Estimates for ideal, clean interfaces

## titanium (0001) grown on YGe (111)
surrogate r²SCAN+rVV10 results
interface separation energy: 2.87 J m-2

## interface between tantalum (110) and barium fluoride (110) (fluorite structure)
surrogate r²SCAN+rVV10 results
remark: this method failed a lab check: a work of adhesion's change between two substrates
work of interfacial separation per unit area: 0.69 J m-2